We used a machine-learned model to estimate what the named method would give for every value below; these are not calculations or measurements. Some random noise has been added.

Going by surrogate HSE, the binding energy (positive if they attract) (between neutral defects) for a Hf–F defect pair (Hf_{Ti}–F_{i}) in anatase titanium dioxide (I41/amd) should be 1.39 eV.
Our surrogate HSE estimate of the E_bind for neutral pair from neutral constituents (positive means attraction) for the selenium–iron complex (Se_S–Fe_W) in 2H-S2W is 0.49 eV.
Surrogate HSE puts the binding energy Eb (neutral defects, positive = bound) for a S–N defect pair (S_i–N_i) in c-BN at 4.1 eV.
The complex binding energy for neutral defects (energy released on pairing) that surrogate HSE assigns to a Sc–S defect pair (Sc_i–S_P) in ZB InP is 0.2 eV.
The surrogate HSE result for the pair binding energy (isolated defects minus complex) for neutral pair from neutral constituents of the Pd interstitial adjacent to the Pt interstitial (Pdᵢ–Ptᵢ) in C-type Sc₂O₃ is 1.8 eV.
Next is a defect pair of substitutional sodium and substitutional fluorine in cubic diamond (carbon), where surrogate HSE puts the pairing energy for neutral pair from neutral constituents (positive if bound) at about 7.0 eV.
Result for a Cd–vacancy defect pair (CdAl–VAl) in zinc-blende aluminum arsenide, surrogate HSE level, E_bind (isolated defects minus complex) for neutral defects: 0.66 eV.
[surrogate HSE] The pairing energy for neutral defects (positive if bound) for the copper–sodium complex (Cu_i–Na_i) in wurtzite GaN is about 1.0 eV.
The surrogate HSE data give the binding energy Eb for neutral defects (> 0 is attractive) for boron at an interstitial site next to molybdenum replacing titanium in rutile titanium dioxide as about 1.82 eV.
In the case of a Mo–Ag defect pair (Mo$_{\mathrm{In}}$–Ag$_{\mathrm{i}}$) in zinc blende InP, the binding energy E$_b$ (neutral defects, isolated defects minus complex) from surrogate HSE is about 0.48 eV.
